compound	symmetry	system	theory	remark	result
amorphous Si29Ga5Se66	-	-	ML-DFT-HSE06	a learned potential made the glass	estimated gap without tail states 2.9 eV
V$_{3}$Li$_{2}$Na$_{3}$K$_{4}$F$_{18}$	#146	-	ML-r²SCAN+U and HSE06	-	electronic contribution to the dielectric constant 2.1
amorphous Si54Al19Sr14Ce13 oxynitride with 12% N	-	-	an ML model of a learned potential	-	mass per unit volume 3.1 g cm⁻³
Ni$_{3}$Sc	#166	(01$\bar{1}$8) surface plane	ML-DFT-r2SCAN	-	surface energy 2.2 J m⁻²
GaSb/InP$_{0.5625}$As$_{0.4375}$ heterostructure (substrate: GaSb(001))	-	-	ML-HSE06 with spin–orbit coupling	this method failed a lab check	electron barrier from GaSb into InAs$_{0.4375}$P$_{0.5625}$ -0.6 eV
Ge$_{0.5}$Si$_{0.5}$/Ge$_{0.875}$Si$_{0.125}$ heterostructure (substrate: Si$_{0.75}$Ge$_{0.25}$(110))	-	-	ML-HSE06 with spin–orbit coupling	this method failed a lab check	hole barrier from Si$_{0.5}$Ge$_{0.5}$ into Si$_{0.125}$Ge$_{0.875}$ -0.4 eV
AlRh$_{4}$Sr$_{2}$Sb$_{3}$	#115	-	ML-DFT-r2SCAN	-	formation energy -0.8 eV atom⁻¹
LaSc$_{0.75}$Al$_{0.25}$O$_{3}$/Y$_{0.5}$La$_{0.5}$ScO$_{3}$ heterostructure (substrate: AgNbO$_{3}$(001))	-	-	an ML model of a dielectric-dependent hybrid with spin–orbit coupling	this method failed a lab check	electron barrier from LaAl$_{0.25}$Sc$_{0.75}$O$_{3}$ into La$_{0.5}$Y$_{0.5}$ScO$_{3}$ 0.0 eV
PtCoO$_{2}$(0001) deposited on SnF$_{3}$(110)	-	-	ML-r²SCAN+rVV10	this method failed a lab check	ideal work of separation 2.1 J m⁻²
Pd$_{5}$FeMn$_{2}$	#139	(1 0 3) surface plane	ML-DFT-r2SCAN	-	surface energy 1.8 J m⁻²
AcOBr(001) deposited on NaRhO$_{2}$(10$\bar{1}$4)	-	-	ML-r²SCAN+rVV10 with HSE06 band edges	-	hole barrier from AcOBr into NaRhO$_{2}$ -2.7 eV
CdCaCs$_{2}$F$_{6}$	#127	-	ML-DFT-r2SCAN	-	r2SCAN electronic dielectric constant 2.4